Properties predicted by machine learning for possibly hypothetical materials (not simulated directly).

[ML-r2SCAN+rVV10] hexagonal Mo2Se3O (P-6m2), O–Se antisite pair, charge: 0: energy to exchange two nearby atoms = 0.1 eV
[ML-r2SCAN meta-GGA] orthorhombic Gd4Zn5Ge6 (Cmc21): plasma frequency = 1.1 eV
[ML-r2SCAN+rVV10] Nb3Te4 (10-10) [P63/m]/Ba3GeO (010) [Pnma] interface (remark: this method failed a lab check): work of separation = 1.2 J/m²
[ML-r2SCAN, without spin-orbit coupling, averaged at 300 K, over all directions] Be6Zn2BAsSe7S (C2/c): mean hole mass = 0.6 mₑ
[ML-r2SCAN+rVV10] RbDyS2 (R-3m): hole mass = 0.9 m_e
[ML-HSE06+SOC] Al0.625Ga0.375As/AlAs0.9375P0.0625 on Al0.0625Ga0.9375As(001) (remark: this method failed a lab check): electron barrier from the first layer into the second = -0.2 eV
[ML-r2SCAN meta-GGA] tetragonal Pm3Co3B2Ir5Au (P4/mmm): formation energy = -0.5 eV/atom
[ML-r2SCAN+rVV10] a-Si–Zr–B–O–N (29.8 at.% Si, 5.3 at.% Zr, 2.6 at.% B, 38.6 at.% O and 23.7 at.% N) (remark: a learned potential made the glass): formation energy = -2.2 eV/atom
[ML-HSE06 hybrid DFT] chalcopyrite MgGeP2, P antisite on the Ge site (remark: further charges may be stable): transition level above valence band (+1/0) = 1.8 eV
[ML-r2SCAN+rVV10] rhombohedral ZrSnSiO6(10-14) surface (R-3m): ionization potential = 7.2 eV
[ML-r2SCAN meta-GGA] Sr2CeTcO6 (R3m): estimated band gap = 1.0 eV
[ML-r2SCAN meta-GGA] Ca4YMo2At2N9 (C2/c): shear modulus = 28 GPa
[ML-r2SCAN meta-GGA] hexagonal Y3Ag3Au2 (P-62m): plasma frequency = 3.7 eV
[ML-HSE06 hybrid DFT] monoclinic CuZnPdF6 (C2/c): estimated band gap = 3.5 eV
[ML-r2SCAN meta-GGA] rhombohedral RbPaN2 (R-3m), for T = 300 K: isotopically pure lattice thermal conductivity = 8 W/(m K)
[ML-r2SCAN+rVV10] tetragonal PrAg2Sn2(101) surface (I4/mmm): work function = 3.3 eV